Estimated by a model fitted to DFT

ML-estimated r2SCAN+rVV10 run on Fm-3m LaSb(100) on I41/amd ScVO4(110) (remark: this method failed a lab check: work of separation) finished: interfacial work of separation = 0.75 J/m2
ML-estimated r2SCAN+rVV10 run on cubic YPt₂(100)/rhombohedral MoB₂(101̄4) stack finished: interfacial work of separation = 2.96 J/m2
ML-estimated r2SCAN+rVV10 run on cubic Ag(100)/cubic CsAu(110) stack (remark: this method failed a lab check: work of separation) finished: interfacial work of separation = 0.99 J/m2
ML-estimated r2SCAN+rVV10 run on Fm-3m Ir2P(110) on Fm-3m HoS(100) finished: interfacial work of separation = 2.48 J/m2
ML-estimated r2SCAN+rVV10 run on Cu(111) on RuB2(110) (ruthenium diboride structure) (remark: this method has passed no lab check, and failed one on pairs that react) finished: interfacial work of separation = 3.42 J/m2
ML-estimated r2SCAN+rVV10 run on cubic PrHg(110)/tetragonal ZnSiAs₂(100) stack (remark: this method failed a lab check: work of separation) finished: interfacial work of separation = 1.56 J/m2
ML-estimated r2SCAN+rVV10 run on Fm-3m HfN(100) on Fm-3m LaSb(100) finished: interfacial work of separation = 1.37 J/m2
ML-estimated r2SCAN+rVV10 run on P63/mmc BaAgSb(0001) on F-43m AlSb(111)B finished: interfacial work of separation = 0.91 J/m2
ML-estimated r2SCAN+rVV10 run on W(110) (Im3̄m)/rhombohedral CaCN₂(112̄0) stack (remark: this method failed a lab check: work of separation) finished: interfacial work of separation = 1.19 J/m2
ML-estimated r2SCAN+rVV10 run on cubic Ag(110)/tetragonal GdVO₄(110) stack (remark: this method failed a lab check: work of separation) finished: interfacial work of separation = 0.7 J/m2
ML-estimated r2SCAN+rVV10 run on cubic RuAl(110)/rhombohedral KLaTe₂(101̄4) stack (remark: this method failed a lab check: work of separation) finished: interfacial work of separation = 1.35 J/m2
ML-estimated r2SCAN+rVV10 run on Pnnm RuAs2(010) on Pm-3m TlCl(110) finished: interfacial work of separation = 0.63 J/m2